Approximate values from a learned model for real and hypothetical materials

ML-r2SCAN run on CaZnGa3 (Cmcm, no. 63) finished: unscreened plasma frequency = 5.19 eV
ML-r2SCAN run on AlInCu6Mo8 (Pcca, no. 54) finished: unscreened plasma frequency = 3.72 eV
ML-r2SCAN run on Li2AuZn (F-43m, no. 216) finished: unscreened plasma frequency = 7.97 eV
ML-r2SCAN run on MgSc2Ga3CuNi3 (Pm) finished: unscreened plasma frequency = 4.20 eV
ML-r2SCAN run on Y2Ag2In (P4/mbm, no. 127) finished: unscreened plasma frequency = 3.85 eV
ML-r2SCAN run on BaCaSi (P4/nmm, no. 129) finished: unscreened plasma frequency = 0.54 eV
ML-r2SCAN run on YNbNi (Pmmn, no. 59) finished: unscreened plasma frequency = 3.25 eV
ML-r2SCAN run on Y3Ag3Sn8 (Immm, no. 71) finished: unscreened plasma frequency = 3.42 eV